Estimates, from a fitted model

Each compound, then its ML-estimated fusion temperature [kelvins]
Yb-Mg-Pt compound YbMgPt | 1447
Hf-Nb compound HfNb | 2139
CCe3I5 | 1262
lanthanum aluminum nitride (La2AlN3) | 1948
Ba3In4O9 | 1854
CoNiGe | 1244
chromium hydride (CrH2) | 972
DyISe | 1626
Cr-Tb compound Cr5Tb | 1690
lithium germanide (Li17Ge4) | 975
molybdenum carbide (MoC) | 2913
Bi-Co compound Bi7Co20 | 1201
Fe-Sc compound FeSc [Im-3m] | 1515
MnTe0.9S0.1 | 1311
Al2Co | 1435
gallium iodide (Ga3I8) [R-3m] | 475
CaZn | 930
P2Te3 | 642
BiRbSb2Se6 | 854
Cu-Rh compound Cu0.88Rh0.12 | 1231
CeMnFe4 | 1392
Ta0.04Ti0.96 | 1776
Cu2Fe0.9Mg0.1GeSe4 | 987
strontium ruthenium sulfide (Sr0.2Ru0.8S1.9) | 1435